Estimated by a model fitted to DFT

NiAl(110) on LaPO4(001) (monazite structure) by ML-predicted r2SCAN+rVV10 (remark: this method failed a lab check: a work of adhesion's change between two substrates) -> work of separation 0.75 J/m²
Pd7Se4(010) covered by Hf2Si(101) by ML-predicted r2SCAN+rVV10 -> work of separation 3.9 J/m²
Pm-3m ThTe(111) on C2/m Sc2Si2O7(110) by ML-predicted r2SCAN+rVV10 (remark: this method failed a lab check: work of separation) -> work of separation 1.51 J/m²
AlP(110) covered by NaMgF3(010) by ML-predicted r2SCAN+rVV10 -> work of separation 0.75 J/m²
Fm-3m Ag(100) on P4/mmm CoPt(101) by ML-predicted r2SCAN+rVV10 -> work of separation 2.7 J/m²
CaCO3(10-14) covered by ZnSnF6(01-12) by ML-predicted r2SCAN+rVV10 -> work of separation 0.69 J/m²
Sr2TiO4(001) covered by HfN(100) by ML-predicted r2SCAN+rVV10 (remark: this method failed a lab check: work of separation) -> work of separation 1.13 J/m²
Ba3V2O8(0001) covered by ScSb(100) by ML-predicted r2SCAN+rVV10 (remark: this method failed a lab check: work of separation) -> work of separation 0.3 J/m²
Y2BiO2(001) covered by Ta3AlC2(0001) by ML-predicted r2SCAN+rVV10 -> work of separation 2.94 J/m²
TaTe2(20-1) covered by TiGa3(001) by ML-predicted r2SCAN+rVV10 -> work of separation 1.18 J/m²
fcc Co(110) covered by PdCu3(110) by ML-predicted r2SCAN+rVV10 -> work of separation 4.61 J/m²
Pm-3m ZrRu(110) on Fm-3m Au(110) by ML-predicted r2SCAN+rVV10 -> work of separation 3.37 J/m²